At the ML-r2SCAN+rVV10 level, TiLaAs6 (Cm) shows a G of 46.8 GPa.
At the ML-r2SCAN+rVV10 with HSE06 band edges level, Nb2CS2/ML WSi2N4 (remark: this method failed a lab check) shows an n-type Schottky barrier height of 2.37 eV.
According to ML-r²SCAN, Zn3Cd3B5Te11 (I4/mmm) has a predicted E_gap of 0.18 eV.
At the ML-r2SCAN, quasi-harmonic to first order level, pyrochlore Dy2Zr2O7 shows a mean linear thermal expansion coefficient at 300 K from r2SCAN of 11.6 ppm/K.
At the ML-r2SCAN+rVV10 level, amorphous B23.7Mg11.5Si4.5P1.2O59.1 (remark: a learned potential made the glass) shows a gravimetric density of 2.32 g/cm³.
At the ML-r²SCAN level, Sc at infinite dilution in body-centered cubic columbium shows a solution enthalpy referenced to the pure solute element of 0.56 eV.
At the ML-r2SCAN+U level, a (100)-oriented surface of Ba2BiFe3O8 (Ama2) (from the bulk band edges) shows an ionization potential of 4.50 eV.
At the ML-r2SCAN+rVV10 level, the Pd(111)–Ca-ended CaTiO3(010) interface (remark: this method failed a lab check) shows a work of separation of 1.15 J/m².
At the ML-r²SCAN level, La6Ag5Sn (Immm) shows a ΔE_f of -0.36 eV per atom.
According to ML-r2SCAN+rVV10, amorphous In28.6Ga5.6Al4Ge1.6O60.3 (remark: a learned potential made the glass) has a gravimetric density of 6.28 g/cm³.
At the ML-r2SCAN+rVV10 level, monolayer PdSe2 on Ru(10-10) shows an unrelaxed work of adhesion of 4.60 J/m².
At the ML-r²SCAN level, a neutral missing gadolinium atom in gadolinium oxysulphide (Gd2O2S) (P-6) (Gd-rich chemical potentials) shows a formation energy of 11.91 eV.
According to ML-r²SCAN, La2Rh3CuP4 (P-4m2) has an intraband plasma frequency of 3.78 eV.
At the ML-r2SCAN+rVV10 level, a (10-2)-oriented surface of plutonium disulfide (PuS2) (P2_1/c) shows an ionization potential of 5.51 eV.
According to ML-r2SCAN+rVV10, BN(0001) (P6_3/mmc) with a Ni3Si(100) (Pm-3m) overlayer (remark: this method failed a lab check) has a work of separation of 0.71 J/m².
At the ML-r2SCAN with HSE06 band edges level, zirconium replacing yttrium in Y3BiO3 (C2/m) (remark: further charges may be stable) shows a (0/-) acceptor level above the valence band of 0.25 eV.